Machine-learning estimates, not calculations

Within ML-estimated HSE06, a Lu-on-Hf substitution complexed with a vacancy on the Hf sublattice in baddeleyite-type hafnium(IV) oxide is found to have an Eb (energy released on pairing) for EF at the CBM of -0.67 eV.